Output of a DFT surrogate for known or invented materials (not first-principles results)

Within ML-r2SCAN, ThIrAlH₂ (P6₃/mmc, no. 194) is found to have an imaginary part of the dielectric constant due to interband transitions at 5 eV of 8.45. Within ML-r2SCAN, Sr2MgNi2Zn (Ibam) is found to have an imaginary part of the dielectric constant due to interband transitions at 5 eV of 2.23. KBa₃Os₂O₉ (P6₃/mmc, no. 194) was studied in ML-r2SCAN, where its imaginary part of the dielectric constant due to interband transitions at 5 eV equals 2.08. Within ML-r2SCAN, CaAuAl2Si (I4mm) is found to have an imaginary part of the dielectric constant due to interband transitions at 5 eV of 6.33.